Estimates for ideal, clean interfaces

formula & functional & remark & work of separation W$_{sep}$ [J/m²] \\
\hline
Sn(110) deposited on BaCeO$_3$(001) & estimated r²SCAN+rVV10 & this method failed a lab check: work of separation & 0.94 \\
LaCuOSe(101) deposited on RbErS$_2$(10$\bar{1}$1) & estimated r²SCAN+rVV10 & - & 0.84 \\
Pd(100) deposited on Pd$_3$Sn(100) & estimated r²SCAN+rVV10 & - & 4.06 \\
HfTe$_2$(0001) deposited on Ba$_3$P$_4$(010) & estimated r²SCAN+rVV10 & this method failed a lab check: work of separation & 0.5 \\
In(110) deposited on α-W(111) & estimated r²SCAN+rVV10 & - & 3.06 \\
baddeleyite-type HfO$_2$(001) with an Al(111) overlayer & estimated r²SCAN+rVV10 & this method failed a lab check: a work of adhesion's change between two substrates & 1.28 \\
Fm-3m GeTe(111) on F-43m GaSb(111)A & estimated r²SCAN+rVV10 & - & 0.79 \\
R-3c Ni3C(01-12) on P3221 SiO2(10-11) & estimated r²SCAN+rVV10 & this method failed a lab check: work of separation & 2.3 \\
P42/mnm Ti2N(110) on R-3 BaSnF6(11-20) & estimated r²SCAN+rVV10 & this method failed a lab check: work of separation & 3.11 \\
LaPb$_3$(100) deposited on HfN(100) & estimated r²SCAN+rVV10 & - & 1.51 \\
In(001) deposited on MoP$_2$(111) & estimated r²SCAN+rVV10 & - & 1.58 \\
BaSO$_4$(100) with a CuPd(110) overlayer & estimated r²SCAN+rVV10 & this method failed a lab check: a work of adhesion's change between two substrates & 0.64 \\
cubic CuI(110) deposited on SrBiO$_3$(10$\bar{1}$) & estimated r²SCAN+rVV10 & - & 0.67 \\
Pd$_{13}$Te$_3$(100) deposited on TiAlN$_2$(001) [rock salt (100)] & estimated r²SCAN+rVV10 & - & 2.63 \\
SrBiO$_3$(011) deposited on B$_6$As(0001) & estimated r²SCAN+rVV10 & - & 3.59 \\
HfC(100) deposited on Zr$_2$InN(0001) & estimated r²SCAN+rVV10 & - & 3.31 \\